Rough figures, taken from calculations and perturbed at random

Task: estimate the approximate HSE06 result for C in place of one O atom paired with Ge in place of one Ga atom in monoclinic Ga2O3 (remark: C_O–Ge_Ga(+5) may not be converged; the host may rearrange around C_O–Ge_Ga(+5)).
Answer: fixed-charge binding energy (q = +5) -1.13 eV

Task: estimate the approximate HSE06 result for Ge substituting for Ga next to interstitial F in alpha-GaN (remark: F_i can rearrange into a lower defect).
Answer: binding energy for all-neutral constituents 3.39 eV